Machine-learning estimates, not calculations

a film of Cs2O(0001) on monoclinic BiVO4(010) was studied in ML-r²SCAN+rVV10, where its work of separation per unit area equals 0.65 J/m2.
Within ML-r²SCAN+rVV10, R-3m Ba3As2O8(0001) on P-3m1 HfSe2(0001) is found to have a work of separation per unit area of 0.27 J/m2.
Within ML-r²SCAN+rVV10, a film of Rh(100) on PdF4(110) (remark: this method failed a lab check: work of separation) is found to have a work of separation per unit area of 2.47 J/m2.
a film of Co2FeAl(100) on SrNb2O6(011) was studied in ML-r²SCAN+rVV10 (remark: this method failed a lab check: work of separation), where its work of separation per unit area equals 0.92 J/m2.
Within ML-r²SCAN+rVV10, a film of Ti3AlC2(0001) on YbIn(111) is found to have a work of separation per unit area of 2.97 J/m2.
P4/nmm ZrS(001) on P63/mmc Co(10-11) was studied in ML-r²SCAN+rVV10, where its work of separation per unit area equals 1.92 J/m2.
Within ML-r²SCAN+rVV10, a film of IrO2(100) on ZnAs(010) (remark: this method failed a lab check: work of separation) is found to have a work of separation per unit area of 2.27 J/m2.
a film of NiSi2(110) on NaCl(110) was studied in ML-r²SCAN+rVV10 (remark: this method failed a lab check: work of separation), where its work of separation per unit area equals 0.47 J/m2.